Surrogate-model predictions (not simulated directly)

Crystal, Space group, System, Functional, Remark, Transition level above valence band (0/-1) [eV]
Ag2MgSiSeS3, "P2_1, #4", vacant S site (VS), ML-DD-RSH-CAM, further charges may be stable, 2.77